# ML estimates for possibly hypothetical materials

Re(0001) on a ZnGa$_2$O$_4$(001) substrate was studied in ML-r2SCAN+rVV10 (remark: this method failed a lab check), where its work of interfacial separation per unit area equals 1.4 J m-2.
Within ML-r2SCAN+rVV10, Bi(0001) on SrVO3(110) (cubic perovskite structure) (remark: this method failed a lab check) is found to have a work of interfacial separation per unit area of 0.4 J m-2.
Within ML-r2SCAN+rVV10, Ba(110) on a LiNbO$_3$(11$\bar{2}$0) substrate (remark: this method failed a lab check) is found to have a work of interfacial separation per unit area of 1.5 J m-2.
Within ML-r2SCAN+rVV10, NiAl(110) on a Ti-ended CaTiO$_3$(010) substrate (remark: this method failed a lab check) is found to have a work of interfacial separation per unit area of 1.2 J m-2.
Within ML-r2SCAN+rVV10, Re(0001) on a PtSi(111) substrate (remark: this method failed a lab check) is found to have a work of interfacial separation per unit area of 3.8 J m-2.
Within ML-r2SCAN+rVV10, Pd(001) on NbB(010) (CrB structure) (remark: this method failed a lab check) is found to have a work of interfacial separation per unit area of 4.9 J m-2.
Within ML-r2SCAN+rVV10, Pt(001) on a B-ended ZrB$_2$(0001) substrate (remark: this method failed a lab check) is found to have a work of interfacial separation per unit area of 5.1 J m-2.
Ir(001) on a TiSi-ended Ti$_5$Si$_3$(10$\bar{1}$1) substrate was studied in ML-r2SCAN+rVV10 (remark: this method failed a lab check), where its work of interfacial separation per unit area equals 5.5 J m-2.
Within ML-r2SCAN+rVV10, Mo(110) on a Ti-ended Ti$_2$AlC(0001) substrate (remark: this method failed a lab check) is found to have a work of interfacial separation per unit area of 5.2 J m-2.
Ni(111) on a TaN-ended Ta$_2$N($\bar{1}$2$\bar{1}$1) substrate was studied in ML-r2SCAN+rVV10 (remark: this method failed a lab check), where its work of interfacial separation per unit area equals 4.4 J m-2.
Within ML-r2SCAN+rVV10, Tl(0001) on a BaF$_2$(110) substrate (remark: this method failed a lab check) is found to have a work of interfacial separation per unit area of 0.3 J m-2.
Within ML-r2SCAN+rVV10, TiN(001) on an YOF(0001) substrate (remark: this method failed a lab check) is found to have a work of interfacial separation per unit area of 0.5 J m-2.
Pb(001) on a NaF(001) substrate was studied in ML-r2SCAN+rVV10 (remark: this method failed a lab check), where its work of interfacial separation per unit area equals 0.2 J m-2.
Within ML-r2SCAN+rVV10, Pb(111) on a β-silicon nitride-type Si$_3$N$_4$(10$\bar{1}$0) substrate (remark: this method failed a lab check) is found to have a work of interfacial separation per unit area of 1.2 J m-2.
Within ML-r2SCAN+rVV10, TiAl(101) on an YTaO$_4$($\bar{1}$11) substrate (remark: this method failed a lab check) is found to have a work of interfacial separation per unit area of 1.5 J m-2.
Cr(110) on a WB(112) substrate was studied in ML-r2SCAN+rVV10 (remark: this method failed a lab check), where its work of interfacial separation per unit area equals 4.5 J m-2.